Properties predicted by machine learning for materials that may not exist (not simulated directly):

With ML-r2SCAN with HSE06's shift, we obtain for melt-quenched amorphous Si17.6Mg18Y4.4O59.9 (remark: a learned potential made the glass; this method failed a lab check) an estimated Eg (Tauc) of 6.04 eV.
Calculations on melt-quenched amorphous Si–Al–O–N (20.7 at.% Si, 19.1 at.% Al, 40.3 at.% O and 19.9 at.% N) with ML-r2SCAN with HSE06's shift (remark: a learned potential made the glass; this method failed a lab check) yield an estimated Eg (Tauc) of 5.36 eV.
Calculations on melt-quenched amorphous Y–Bi–Al–O–N (28.6 at.% Y, 8.3 at.% Bi, 4.6 at.% Al, 51.6 at.% O and 7 at.% N) with ML-r2SCAN with HSE06's shift (remark: a learned potential made the glass; this method failed a lab check) yield an estimated Eg (Tauc) of 3.33 eV.
Calculations on amorphous Si60Al22B10Zr8 oxynitride with 39% N with ML-r2SCAN with HSE06's shift (remark: a learned potential made the glass; this method failed a lab check) yield an estimated Eg (Tauc) of 4.14 eV.
Calculations on amorphous Mg52Se48 oxynitride with 21% N with ML-r2SCAN with HSE06's shift (remark: a learned potential made the glass; this method failed a lab check) yield an estimated Eg (Tauc) of 4.12 eV.
Calculations on amorphous Hf42La30Al28 oxynitride with 74% N with ML-r2SCAN with HSE06's shift (remark: a learned potential made the glass; this method failed a lab check) yield an estimated Eg (Tauc) of 3.09 eV.
Calculations on amorphous Co51Ge49 oxide with ML-r2SCAN with HSE06's shift (remark: a learned potential made the glass; this method failed a lab check) yield an estimated Eg (Tauc) of 4.14 eV.
Calculations on melt-quenched amorphous Ge15.6Si14.9Ca4.2O65.3 with ML-r2SCAN with HSE06's shift (remark: a learned potential made the glass; this method failed a lab check) yield an estimated Eg (Tauc) of 5.24 eV.